At the ML-r²SCAN level, Au5AlSn (#15) shows a lowest principal unscreened plasma frequency of 5.13 eV. At the ML-r²SCAN level, GdSi4MoPd3 (P3m1) shows a lowest principal unscreened plasma frequency of 2.41 eV. At the ML-r²SCAN level, Zn2AlSn (#122) shows a lowest principal unscreened plasma frequency of 5.55 eV. At the ML-r²SCAN level, Sc2PdAl2 (#127) shows a lowest principal unscreened plasma frequency of 2.58 eV. At the ML-r²SCAN level, Y2Co3Ru3B4 (#10) shows a lowest principal unscreened plasma frequency of 2.67 eV. At the ML-r²SCAN level, Al7NiBi2Au3 (#62) shows a lowest principal unscreened plasma frequency of 2.41 eV. According to ML-r²SCAN, Nb2W3Cr2 (#12) has a lowest principal unscreened plasma frequency of 4.51 eV. According to ML-r²SCAN, Ca2NiAsN (#123) has a lowest principal unscreened plasma frequency of 1.19 eV. According to ML-r²SCAN, SrPd3Ga (I4mm) has a lowest principal unscreened plasma frequency of 3.65 eV. According to ML-r²SCAN, Mn3Al4Fe4Ni5 (Cm) has a lowest principal unscreened plasma frequency of 3.56 eV. At the ML-r²SCAN level, Mg15NiSn2Pd22 (#12) shows a lowest principal unscreened plasma frequency of 4.24 eV. According to ML-r²SCAN, BaGa (#141) has a lowest principal unscreened plasma frequency of 1.45 eV. According to ML-r²SCAN, Ba3AgAl3Ge2 (#189) has a lowest principal unscreened plasma frequency of 2.07 eV. According to ML-r²SCAN, Sc2RhAl3 (P63/mmc) has a lowest principal unscreened plasma frequency of 1.92 eV. According to ML-r²SCAN, Y2Ga7Ni12BW4 (#147) has a lowest principal unscreened plasma frequency of 1.76 eV. According to ML-r²SCAN, Hf2CdAs (#38) has a lowest principal unscreened plasma frequency of 2.90 eV. At the ML-r²SCAN level, Ti3Fe2Pd (P4/mmm) shows a lowest principal unscreened plasma frequency of 3.71 eV. At the ML-r²SCAN level, La2MoIrP2O2 (P-4m2) shows a lowest principal unscreened plasma frequency of 0.22 eV. At the ML-r²SCAN level, Sr12Ag21Ge8Os7 (#29) shows a lowest principal unscreened plasma frequency of 1.16 eV. According to ML-r²SCAN, BaZn2Sn4 (#65) has a lowest principal unscreened plasma frequency of 3.37 eV. According to ML-r²SCAN, La10Mg4Ni3Pt12Rh2 (#164) has a lowest principal unscreened plasma frequency of 2.07 eV. At the ML-r²SCAN level, Mg2IrZn3Ge4 (P-4m2) shows a lowest principal unscreened plasma frequency of 3.80 eV. At the ML-r²SCAN level, La2Pt6GaP (#166) shows a lowest principal unscreened plasma frequency of 2.37 eV. According to ML-r²SCAN, Nb2Rh9Al (#123) has a lowest principal unscreened plasma frequency of 4.29 eV.